{"compound": "Y2Sc9Al4GeAu", "space_group": "No. 189", "method": "ML-r²SCAN", "resistivity scaling figure of merit ρλ for the best axis [×10⁻¹⁶ Ω m²]": 21.2}